Crystal	Space group	Functional	Result
monoclinic Cs₁₈Br₁₉	P2/m	ML-HSE06	ε_∞ 2.48
Hg2SnSe4	P212121	ML-r²SCAN	ε_elec from r2SCAN 9.0
tetragonal ZnHgCd₂Se₄	I4̄2m	ML-r2SCAN and r2SCAN+rVV10	ε_∞ 7.67
MgZn6Cd2Hg15S24	P-1	ML-r2SCAN and r2SCAN+rVV10	ε_∞ 7.41
orthorhombic BiAlO₃	P2₁2₁2₁	ML-r²SCAN	ε_elec from r2SCAN 4.12
rhombohedral Zn₄HgS₅	R3m	ML-r²SCAN	ε_elec from r2SCAN 6.07
triclinic C₂₆H₂₂Cu₃N₈O₁₀	P1̄	ML-HSE06, on the structure from r2SCAN	ion-clamped dielectric constant from the HSE06 hybrid functional 2.91
triclinic Rb₂CuSr(CN)₆	P1	ML-HSE06	ε_∞ 2.44
orthorhombic Y₃GaO₇	Cmcm	ML-r²SCAN	ε_elec from r2SCAN 4.70
rhombohedral SrLaSbTe	R3m	ML-HSE06	ε_∞ 8.8
trigonal Sr₃SbH₈O₁₂	P3̄m1	ML-HSE06	ε_∞ 2.68
tetragonal Mg₂CdZnSe₄	I4̄2m	ML-r²SCAN	ε_elec from r2SCAN 5.19
monoclinic Tl₄Cu₃F₁₀	C2	ML-HSE06	ε_∞ 3.15
triclinic Ba₂GeF₆	P1̄	ML-r²SCAN	ε_∞ 2.59
perovskite SmInO₃	-	ML-r²SCAN	ε_∞ 4.39
orthorhombic Dy₃SbO₇	Cmcm	ML-HSE06	ε_∞ 3.79